Surrogate-model predictions

- CaF2 (space group Fm-3m), Pd_int, q = 0, fluorite-type: surrogate HSE06 activation energy for migration 0.86 eV
- α-Al2O3, Cu_i interstitial beside a Cd_Al substitution: ML-predicted HSE06 (remark: shallow levels aren't counted) charge transition level (+1/0) below the conduction band minimum 4.95 eV
- HfO2 (space group Pca21), O vacancy adjacent to P substituting for O: ML-HSE06 pair binding energy at total charge +5 0.04 eV
- zircon-type ZrSiO4, Mn_i defect adjacent to the B-on-Si substitution: ML-predicted HSE06 (remark: shallow levels aren't counted) distance of the +1/0 level below the conduction band 2.63 eV
- zinc-blende SiGe (space group F-43m), gold atom occupying a silicon site paired with boron replacing a silicon atom, an ordered alloy: surrogate HSE06 binding energy (positive if they attract) (between neutral defects) 0.24 eV
- β-Ga2O3, Fe on Ga's site next to interstitial F: ML-predicted HSE06 (remark: shallow levels aren't counted) 0/-1 transition level relative to the CBM (downward) 2.65 eV
- HfZrO4 (space group Pc), Ta at a site normally held by Zr next to one F atom in an interstitial position, an ordered alloy: ML-estimated HSE06 (remark: shallow levels aren't counted) thermodynamic -2/-4 level above the valence band 5.33 eV
- A-type La2O3, nearest-neighbor pair of a vacancy on the O site and Sn on the La site: ML-estimated HSE06 (remark: shallow levels aren't counted) ε(+1/0) referenced to the valence band edge 3.89 eV
- 4H-SiC, La_C-La_Si complex: surrogate HSE06 binding energy when E_F lies at the valence band's top 1.99 eV
- monoclinic ZrO2, substitutional Sc on the Zr sublattice beside Mo replacing a Zr atom: estimated HSE06 neutral complex dissociation energy 2.96 eV
- diamond-cubic Ge, Al on Ge's site next to interstitial Na: ML-predicted HSE06 binding energy, neutral complex from neutral partners 1.13 eV
- rutile TiO2 (space group P42/mnm), F substituting for O in the first coordination shell of the Zr-on-Ti substitution: ML-estimated HSE06 (remark: shallow levels aren't counted) ε(+1/0) − E_V 3.1 eV
- AlN, P_i in charge state +5, wurtzite: ML-estimated r2SCAN migration enthalpy 3 eV
- GaP (space group F-43m), F migration by the interstitial mechanism, zinc-blende, charge +1: ML-estimated HSE06 migration barrier 1.89 eV
- zinc-blende AlAs, Te on As's site next to interstitial N: surrogate HSE06 binding energy (positive if they attract) (Te_As(+1) + N_i(-1) → Te_As–N_i(0)) 0.66 eV
- Y2O3 (space group Ia-3), vacancy-assisted W on Y sites (with V_Y) carrying total charge -2, bixbyite: estimated r2SCAN kinetic barrier to long-range diffusion 3.22 eV
- MgO (space group Fm-3m), 1NN complex of the N_O substitutional defect with In at a site normally held by Mg: surrogate HSE06 (remark: shallow levels aren't counted) depth of the +1/0 level below the CBM 4.94 eV
- zinc-blende ZnSe, V_Se-Co_i pair: estimated HSE06 (remark: shallow levels aren't counted) +3/+1 level, VBM-referenced 0.73 eV
- α-quartz SiO2, O vacancy adjacent to the H interstitial: estimated HSE06 (remark: shallow levels aren't counted) +3/+1 level relative to the VBM 1.3 eV
- quartz-type GeO2, C_O–V_O pair carrying total charge 0: ML-estimated r2SCAN diffusion barrier 2.89 eV
- cubic BN, nearest-neighbor pair of O in place of one N atom and Ba at a B site: ML-estimated HSE06 charge-conserving binding energy for Ba_B(+1) + O_N(+1) → Ba_B–O_N(+2) 1.01 eV
- zinc-blende InP (space group F-43m), nearest-neighbor pair of substitutional Te on the P sublattice and Hf replacing an In atom: ML-estimated HSE06 reaction energy gain for Hf_In(+1) + Te_P(+1) → Hf_In–Te_P(+2) -0.4 eV
- zinc-blende GaAs (space group F-43m), nearest-neighbor pair of a Mn atom occupying a Ga site and C in place of one As atom: ML-HSE06 (remark: shallow levels aren't counted) 0/-1 level relative to the VBM 0.42 eV
- Si2N2O (space group Cmc21), single Cu interstitial and Zr at a site normally held by Si on neighbouring sites: estimated HSE06 fixed-charge binding energy (q = -1) 1.19 eV